Properties predicted by machine learning for real and hypothetical materials:

According to ML-r2SCAN, a single lanthanum impurity atom in fcc platinum has a dissolution energy from the elemental solute of -2.5 eV.
At the ML-r²SCAN+rVV10 level, the NbB(010) (Cmcm)/Ir(100) (Fm-3m) interface (remark: this method failed a lab check) shows a W_sep of 6.3 J/m².
According to ML-r²SCAN+U, neutral V_O in NpNa4O5 (I4/m) (O-rich regime) has an energy of formation of 4.3 eV.
At the ML-r2SCAN level, the MgSiCs2(110) surface (I-42d) shows a ΔE_ads(CH3) at the r²SCAN level of 0.5 eV.
According to ML-r²SCAN+D3, melt-quenched amorphous Si0.15As0.43Te0.29S0.13 (remark: a learned potential made the glass) has a formation energy of 0.0 eV atom⁻¹.
At the ML-HSE06 level, rhombohedral nickel subsulfide shows an estimated band gap of 0.0 eV.
At the ML-rev-vdW-DF2 level, Bi2CuSiO2 (I-4m2) shows an estimated band gap of 0.0 eV.
At the ML-r2SCAN level, neutral V_S in Sn4TeSeS2 (P2_1/m) (S-rich regime) shows an energy of formation of 2.3 eV.
At the ML-r²SCAN+rVV10 level, amorphous P62Si38 oxide (remark: a learned potential made the glass) shows a density ρ of 2.4 g/cm³.
According to ML-r²SCAN+rVV10 with HSE06 band edges, the AlF3(01-12) (R-3c)/AlAs(111)A (F-43m) interface has a valence-band offset (AlF3 minus AlAs) of -6.8 eV.
According to ML-HSE06+SOC, In0.875Ga0.125As/InP on InAs(110) (remark: this method failed a lab check) has a valence-band offset (In0.875Ga0.125As minus InP) of 0.3 eV.
According to ML-r²SCAN+rVV10, TcCs2Br6 (Fm-3m) (T = 300 K) has a phonon thermal conductivity of the isotopically pure crystal of 0.6 W m-1 K-1.
At the ML-r²SCAN with HSE06 band edges level, La_O in La2Sr2O5 (C2/m) (remark: further charges may be stable) shows a donor level (+1/0) above E_v of 3.8 eV.
According to ML-r2SCAN, Cs3Pb2Pt3O9I (C2/m) has a conduction-band effective mass of 1.8 mₑ.
According to ML-r²SCAN+rVV10, CaTe2SF18 (Pc) has a conduction-band effective mass of 4 mₑ.
According to ML-r2SCAN, pentasodium aluminate (Na5AlO4) (F23) (remark: without LO-TO splitting) has a maximum zone-center phonon frequency (no LO-TO splitting) of 730 cm-1.
At the ML-r2SCAN level, Al4CoYSi2 (P4/mmm) shows an enthalpy of formation of -0.5 eV atom⁻¹.
At the ML model of a dielectric-dependent hybrid+SOC level, the Pb0.5Ca0.5TiO3/CaTi0.25Zr0.75O3 heterojunction, strained to LaAlO3 (001) (remark: this method failed a lab check) shows a conduction-band offset (CaZr0.75Ti0.25O3 minus Ca0.5Pb0.5TiO3) of 1.0 eV.
At the ML-r2SCAN level, Zr3Cu4Si2 on top of SiGe(110) shows a specific interface energy γ_i of 0.6 J/m².
According to ML-r2SCAN, the (101) surface of WIr2 (Pnma) has a work function φ of 5.0 eV.
At the ML-HSE06 level, S_Te in MgCu2SiTeSe3 (Cm) (remark: further charges may be stable) shows an acceptor level (0/-1) above E_v of 2.0 eV.
At the ML-HSE06+SOC level, the Ge0.8125Si0.1875/GaAs0.625P0.1875Sb0.1875 heterojunction, strained to Si0.25Ge0.75 (001) (remark: this method failed a lab check) shows a valence-band offset (Si0.1875Ge0.8125 minus GaAs0.625P0.1875Sb0.1875) of 0.2 eV.
At the ML-r²SCAN with hybrid band edges level, amorphous Se0.6Si0.4O1.22N0.52 on 4H-SiC (remark: a learned potential made the glass; this method failed a lab check) shows an electron injection barrier of 1.3 eV.
At the ML-r²SCAN with HSE06's shift level, amorphous Al93Co7 oxide (remark: a learned potential made the glass; this method failed a lab check) shows an estimated Tauc optical gap of 4.6 eV.